Estimates for ideal, clean interfaces

With ML-predicted r2SCAN+rVV10, we obtain for Nb3Au(110) [Pm-3n] grown on ZnTe(110) [F-43m] (remark: this method failed a lab check: work of separation) a W_sep of 2.2 J m-2. With ML-predicted r2SCAN+rVV10, we obtain for LaOCl(001) [P4/nmm] grown on ScF3(110) [Pm-3m] a W_sep of 0.79 J m-2. Calculations on I4/mmm In(101) on Fm-3m LiH(100) with ML-predicted r2SCAN+rVV10 (remark: this method failed a lab check: work of separation) yield a W_sep of 0.4 J m-2. With ML-predicted r2SCAN+rVV10, we obtain for BaCu4S3(010) [Cmcm] grown on MgBr2(0001) [P-3m1] a W_sep of 0.31 J m-2. With ML-predicted r2SCAN+rVV10, we obtain for Im-3m W(100) on P63/mmc Ti(0001) a W_sep of 5.64 J m-2. With ML-predicted r2SCAN+rVV10, we obtain for Ag2BaSnSe4(001) [I222] grown on GdNbO4(010) [C2/c] a W_sep of 0.51 J m-2. With ML-predicted r2SCAN+rVV10, we obtain for Pc Ag2ZnSiO4(010) on Pnma ScAlO3(001) a W_sep of 1.92 J m-2. With ML-predicted r2SCAN+rVV10, we obtain for PrAlO3(10-14) [R-3c] grown on GeSe(001) [Pnma] a W_sep of 0.51 J m-2. With ML-predicted r2SCAN+rVV10, we obtain for R-3c LaCuO3(01-12) on P42/mnm GeO2(100) (remark: this method failed a lab check: work of separation) a W_sep of 0.89 J m-2. With ML-predicted r2SCAN+rVV10, we obtain for Ti3AlC(110) [Pm-3m] grown on ThNi2(10-10) [P6/mmm] a W_sep of 5.35 J m-2. With ML-predicted r2SCAN+rVV10, we obtain for TiAlN2(001) [P4/mmm] [rock salt (100)] grown on InAs(100) [F-43m] (remark: this method failed a lab check: work of separation) a W_sep of 1.43 J m-2. Calculations on GeTe(100) [Fm-3m] grown on GaS(0001) [P63/mmc] with ML-predicted r2SCAN+rVV10 yield a W_sep of 0.28 J m-2.